{"compound": "Sr₃Pt on a silica substrate", "method": "ML-DFT (r2SCAN)", "remark": "a learned potential made the glass", "W_sep (unrelaxed) [J/m^2]": 2.36}
{"compound": "Ta3Al on amorphous Al2O3", "method": "ML-DFT (r2SCAN)", "remark": "a learned potential made the glass", "W_sep (unrelaxed) [J/m^2]": 2.21}
{"compound": "TlIr on a hafnium oxide substrate", "method": "ML-DFT (r2SCAN)", "remark": "a learned potential made the glass", "W_sep (unrelaxed) [J/m^2]": 0.35}
{"compound": "V₃Be on a zirconia substrate", "method": "ML-DFT (r2SCAN)", "remark": "a learned potential made the glass", "W_sep (unrelaxed) [J/m^2]": 3.73}
{"compound": "crystalline Mo₃WC₄ on a silica substrate", "method": "ML-DFT (r2SCAN)", "remark": "a learned potential made the glass", "W_sep (unrelaxed) [J/m^2]": 0.50}
{"compound": "crystalline HfTaN₂ on a hafnium oxide substrate, interfacial oxygen 2 nm⁻²", "method": "ML-DFT (r2SCAN)", "remark": "a learned potential made the glass", "W_sep (unrelaxed) [J/m^2]": 3.08}
{"compound": "largely disordered TlRu on amorphous Al2O3", "method": "ML-DFT (r2SCAN)", "remark": "a learned potential made the glass", "W_sep (unrelaxed) [J/m^2]": 0.60}
{"compound": "Al₃Sr on a hafnium oxide substrate, interfacial oxygen 2 nm⁻²", "method": "ML-DFT (r2SCAN)", "remark": "a learned potential made the glass", "W_sep (unrelaxed) [J/m^2]": 2.35}
{"compound": "AuW on amorphous ZrO2", "method": "ML-DFT (r2SCAN)", "remark": "a learned potential made the glass", "W_sep (unrelaxed) [J/m^2]": 1.12}
{"compound": "GaCa on a hafnium silicate substrate", "method": "ML-DFT (r2SCAN)", "remark": "a learned potential made the glass", "W_sep (unrelaxed) [J/m^2]": 2.14}
{"compound": "crystalline ZrV on a hafnium silicate substrate", "method": "ML-DFT (r2SCAN)", "remark": "a learned potential made the glass", "W_sep (unrelaxed) [J/m^2]": 3.00}
{"compound": "W₃Ti on an alumina substrate", "method": "ML-DFT (r2SCAN)", "remark": "a learned potential made the glass", "W_sep (unrelaxed) [J/m^2]": 2.98}
{"compound": "largely disordered Al3Ir on amorphous HfO2", "method": "ML-DFT (r2SCAN)", "remark": "a learned potential made the glass", "W_sep (unrelaxed) [J/m^2]": 2.64}
{"compound": "crystalline CuNb on amorphous HfO2 with 2 O/nm² between them", "method": "ML-DFT (r2SCAN)", "remark": "a learned potential made the glass", "W_sep (unrelaxed) [J/m^2]": 3.30}
{"compound": "RuSr on a silica substrate", "method": "ML-DFT (r2SCAN)", "remark": "a learned potential made the glass", "W_sep (unrelaxed) [J/m^2]": 2.14}
{"compound": "crystalline Ru₃Rh on a hafnium oxide substrate", "method": "ML-DFT (r2SCAN)", "remark": "a learned potential made the glass", "W_sep (unrelaxed) [J/m^2]": 1.47}